columbite MgNb<sub>2</sub>O<sub>6</sub>(100) contacted by tetragonal TiAl(101) | ML-r2SCAN+rVV10 with HSE06 band edges (remark: this method failed a lab check) | electron injection barrier: 0.8 eV
Y<sub>5</sub>Ni<sub>12</sub>Ge<sub>10</sub>Ir<sub>6</sub> [Fm-3, cubic] | ML-r2SCAN, quasi-harmonic to first order | average linear CTE at 300 K (r2SCAN): 10 ppm/K
K3RbHf8N12 [P-1], (012) surface | ML-r2SCAN | VBM depth below vacuum: 3.2 eV
Ba<sub>2</sub>NiN<sub>2</sub> [I4/mmm, tetragonal] | ML-r2SCAN and HSE06 | static dielectric constant: 25